Predictions of a model fitted to DFT.

Task: estimate the ML-r²SCAN result for SrTb<sub>2</sub>Si<sub>3</sub>GeO<sub>12</sub> [P-1, #2] (absolute temperature 300 K).
Answer: isotopically pure lattice thermal conductivity 2.54 W m⁻¹ K⁻¹

Task: estimate the ML-r²SCAN result for Sr2La2MgZr3O12 [P1].
Answer: Tr(κ<sub>L</sub>)/3 of the isotopically pure material at 300 K (BTE, r2SCAN functional) 2.63 W m⁻¹ K⁻¹

Task: estimate the ML-r²SCAN result for GdInO3 [P63cm].
Answer: Tr(κ<sub>L</sub>)/3 of the isotopically pure material at 300 K (BTE, r2SCAN functional) 12.2 W m⁻¹ K⁻¹

Q: What does ML-r2SCAN+rVV10 give for Hg<sub>3</sub>BeS<sub>4</sub> [C222, #21] (absolute temperature 300 K)?
A: The isotopically pure lattice thermal conductivity is 0.56 W m⁻¹ K⁻¹.

Q: What does ML-r²SCAN give for chalcopyrite ZnSiN<sub>2</sub> (temperature: 300)?
A: The Tr(κ<sub>L</sub>)/3 of the isotopically pure material at 300 K (BTE, r2SCAN functional) is 56 W m⁻¹ K⁻¹.

Q: What does ML-r²SCAN give for ZnTeO<sub>3</sub> [P2<sub>1</sub>/c, #14] (absolute temperature 300 K)?
A: The isotopically pure lattice thermal conductivity is 2.11 W m⁻¹ K⁻¹.

Q: What does ML-r²SCAN give for Ba<sub>2</sub>CN<sub>2</sub>ClF [P-1, #2] (absolute temperature 300 K)?
A: The isotopically pure lattice thermal conductivity is 1.72 W m⁻¹ K⁻¹.

Task: estimate the ML-r²SCAN result for Cu2MgSiOSe3 [P1].
Answer: Tr(κ<sub>L</sub>)/3 of the isotopically pure material at 300 K (BTE, r2SCAN functional) 2.19 W m⁻¹ K⁻¹

Q: What does ML-r²SCAN give for Ca3UO6 [R-3] (at 300 K)?
A: The isotopically pure lattice thermal conductivity is 6.6 W m⁻¹ K⁻¹.

Q: What does ML-r2SCAN+rVV10 give for Cu<sub>4</sub>InGa<sub>11</sub>As<sub>8</sub>S<sub>8</sub> [P-4m2, #115]?
A: The Tr(κ<sub>L</sub>)/3 of the isotopically pure material at 300 K (BTE, r2SCAN functional) is 7.8 W m⁻¹ K⁻¹.

Task: estimate the ML-r2SCAN+rVV10 result for ZnGa<sub>2</sub>Te<sub>4</sub> [I-4, #82].
Answer: Tr(κ<sub>L</sub>)/3 of the isotopically pure material at 300 K (BTE, r2SCAN functional) 5.9 W m⁻¹ K⁻¹

Task: estimate the ML-r²SCAN result for CaBeV<sub>2</sub>O<sub>7</sub> [P2<sub>1</sub>/c, #14] (absolute temperature 300 K).
Answer: isotopically pure lattice thermal conductivity 2.79 W m⁻¹ K⁻¹

Q: What does ML-r²SCAN give for Ra<sub>2</sub>HoRuO<sub>6</sub> [Fm-3m, #225] (absolute temperature 300 K)?
A: The isotopically pure lattice thermal conductivity is 7.5 W m⁻¹ K⁻¹.

Task: estimate the ML-r2SCAN+rVV10 result for InGeS3 [C2/m] (at 300 K).
Answer: isotopically pure lattice thermal conductivity 2.63 W m⁻¹ K⁻¹

Task: estimate the ML-r²SCAN result for Cs<sub>3</sub>KAu<sub>2</sub>O [Immm, #71] (temperature: 300).
Answer: Tr(κ<sub>L</sub>)/3 of the isotopically pure material at 300 K (BTE, r2SCAN functional) 0.39 W m⁻¹ K⁻¹

Task: estimate the ML-r²SCAN result for ZnAlP3 [Pnn2] (at 300 K).
Answer: isotopically pure lattice thermal conductivity 17.6 W m⁻¹ K⁻¹

Q: What does ML-r²SCAN give for Ba<sub>3</sub>CaBi<sub>2</sub>O<sub>9</sub> [Immm, #71] (absolute temperature 300 K)?
A: The isotopically pure lattice thermal conductivity is 1.33 W m⁻¹ K⁻¹.

Q: What does ML-r²SCAN give for RbSbO<sub>2</sub> [C2/c, #15] (absolute temperature 300 K)?
A: The isotopically pure lattice thermal conductivity is 1.89 W m⁻¹ K⁻¹.

Task: estimate the ML-r²SCAN result for NaCaPO<sub>4</sub> [Pnma, #62] (temperature: 300).
Answer: Tr(κ<sub>L</sub>)/3 of the isotopically pure material at 300 K (BTE, r2SCAN functional) 3.6 W m⁻¹ K⁻¹

Task: estimate the ML-r2SCAN+rVV10 result for Zn10TeSe7S2 [P21] (at 300 K).
Answer: isotopically pure lattice thermal conductivity 12.0 W m⁻¹ K⁻¹

Q: What does ML-r2SCAN+U give for Ra<sub>3</sub>B<sub>7</sub>O<sub>13</sub>I [R3m, #160] (absolute temperature 300 K)?
A: The isotopically pure lattice thermal conductivity is 1.93 W m⁻¹ K⁻¹.

Task: estimate the ML-r2SCAN+rVV10 result for RbSr<sub>6</sub>SbAs<sub>2</sub>P<sub>6</sub> [P2<sub>1</sub>/c, #14].
Answer: Tr(κ<sub>L</sub>)/3 of the isotopically pure material at 300 K (BTE, r2SCAN functional) 1.77 W m⁻¹ K⁻¹

Task: estimate the ML-r²SCAN result for Sr<sub>7</sub>Zr<sub>2</sub>AsN<sub>9</sub> [P-1, #2] (absolute temperature 300 K).
Answer: isotopically pure lattice thermal conductivity 1.98 W m⁻¹ K⁻¹

Task: estimate the ML-r²SCAN result for RbNiF<sub>3</sub> [P6<sub>3</sub>/mmc, #194] (absolute temperature 300 K).
Answer: isotopically pure lattice thermal conductivity 3.22 W m⁻¹ K⁻¹